Machine-learning estimates, not calculations

estimated r2SCAN+rVV10 predicts that the Fm-3m PrH2(111)/R-3c ScBO3(10-11) interface (remark: this method failed a lab check: work of separation) has a work of separation W_sep of 0.96 J/m2.
estimated r2SCAN+rVV10 predicts that P3121 GeO2(10-11) on Pca21 HfO2(110) has a work of separation W_sep of 2.03 J/m2.
estimated r2SCAN+rVV10 predicts that the R-3m Ti8C5(01-15)/P63/mmc Tm(0001) interface has a work of separation W_sep of 3.14 J/m2.
estimated r2SCAN+rVV10 predicts that the P4/mmm FePt(100)/I4/mmm TaNi2(112) interface has a work of separation W_sep of 5.11 J/m2.
estimated r2SCAN+rVV10 gives the Pm-3m HfRu(110)/Fd-3m LaPt2(100) interface a work of separation W_sep of 3.55 J/m2.
estimated r2SCAN+rVV10 gives the Pm-3m NdZn(110)/C2/m Ni3Sn4(001) interface a work of separation W_sep of 2.27 J/m2.
estimated r2SCAN+rVV10 predicts that Fm-3m NdSe(100) on P42/mnm CrO2(110) has a work of separation W_sep of 3.08 J/m2.
estimated r2SCAN+rVV10 gives P42/mnm SnO2(100) on P-3m1 Cs2PtC2(11-20) a work of separation W_sep of 0.91 J/m2.
estimated r2SCAN+rVV10 gives the Im-3m W(100)/Pmn21 Te2SO7(110) interface (remark: this method failed a lab check: work of separation) a work of separation W_sep of 2.62 J/m2.
estimated r2SCAN+rVV10 predicts that P-6m2 TaN(10-11) on P4/mmm NbIr(101) has a work of separation W_sep of 4.4 J/m2.
estimated r2SCAN+rVV10 predicts that Fm-3m NdS(100) on I4/mcm TiSb2(110) has a work of separation W_sep of 1.27 J/m2.
estimated r2SCAN+rVV10 predicts that the R-3m Sb(0001)/R-3m KLuS2(10-14) interface (remark: this method failed a lab check: work of separation) has a work of separation W_sep of 0.36 J/m2.
estimated r2SCAN+rVV10 gives the Pm-3m PrHg(110)/Fd-3m HfMo2(111) interface a work of separation W_sep of 3.11 J/m2.
estimated r2SCAN+rVV10 predicts that Fm-3m RbCl(100) on P42/mnm ZnF2(110) has a work of separation W_sep of 0.39 J/m2.
estimated r2SCAN+rVV10 predicts that the I4/mcm Nb5Ge3(110)/P42/mnm MoO2(001) interface has a work of separation W_sep of 3.19 J/m2.
estimated r2SCAN+rVV10 gives the P63/mmc NiSb(10-10)/P-3m1 Co2AlSi2(0001) interface a work of separation W_sep of 1.45 J/m2.
estimated r2SCAN+rVV10 predicts that Al(001) deposited on Ta-terminated tungsten carbide-type TaN(10−11) (remark: this method has passed no lab check, and failed one on pairs that react) has a work of separation W_sep of 3.54 J/m2.
estimated r2SCAN+rVV10 gives the P4/mmm NbIr(110)/I4/mmm Ba2ZnN2(101) interface (remark: this method failed a lab check: work of separation) a work of separation W_sep of 1.94 J/m2.
estimated r2SCAN+rVV10 gives P42/mnm MoO2(100) on C2/m AlNbO4(20-1) (remark: this method failed a lab check: work of separation) a work of separation W_sep of 0.84 J/m2.
estimated r2SCAN+rVV10 gives the Fd-3m YIr2(100)/Pna21 ZnGeN2(010) interface (remark: this method failed a lab check: work of separation) a work of separation W_sep of 2.89 J/m2.
estimated r2SCAN+rVV10 gives the I4/mcm CuAl2(110)/R-3m RbHoSe2(10-14) interface (remark: this method failed a lab check: work of separation) a work of separation W_sep of 0.87 J/m2.
estimated r2SCAN+rVV10 gives Sc(0001) on VC(001) (rock salt structure) (remark: this method has passed no lab check, and failed one on pairs that react) a work of separation W_sep of 3.58 J/m2.
estimated r2SCAN+rVV10 predicts that the P6/mmm YB2(10-11)/Pa-3 PdSb2(100) interface has a work of separation W_sep of 1.76 J/m2.
estimated r2SCAN+rVV10 gives the R-3m MgB9N(0001)/Fdd2 PdF4(010) interface a work of separation W_sep of 6.37 J/m2.
estimated r2SCAN+rVV10 predicts that the R-3m RbPrSe2(10-14)/Pm-3m KHgF3(110) interface has a work of separation W_sep of 1.16 J/m2.
estimated r2SCAN+rVV10 gives the Pm-3m NbIr3(111)/P63/mmc K3As(0001) interface (remark: this method failed a lab check: work of separation) a work of separation W_sep of 1.35 J/m2.
estimated r2SCAN+rVV10 gives Pmmn Cu3Al(001) on Pnma Cs2S(101) (remark: this method failed a lab check: work of separation) a work of separation W_sep of 0.6 J/m2.
estimated r2SCAN+rVV10 predicts that the Fm-3m NiSi2(111)/Pm-3m MgAg(110) interface has a work of separation W_sep of 2.04 J/m2.
estimated r2SCAN+rVV10 gives the P63/mmc Ta2GaC(0001)/Fd-3m Pd13Te3(111) interface a work of separation W_sep of 4.35 J/m2.
estimated r2SCAN+rVV10 gives the P21/m TaSe3(10-1)/Pnma HfSi(001) interface a work of separation W_sep of 0.96 J/m2.
estimated r2SCAN+rVV10 predicts that I-4 Ni3P(100) on I4/mmm K2HgO2(001) (remark: this method failed a lab check: work of separation) has a work of separation W_sep of 0.5 J/m2.
estimated r2SCAN+rVV10 gives the P63/mcm Y5Ge3(0001)/Im-3m Li(111) interface a work of separation W_sep of 1.51 J/m2.